Surrogate-model predictions

According to surrogate hybrid DFT (HSE06), the Zn_Ga–Re_Ga complex in hexagonal gallium mononitride has a pairing energy (positive = bound) for Re_Ga[+] + Zn_Ga[−] ⇌ (Re_Ga-Zn_Ga)[0] of 0.65 eV.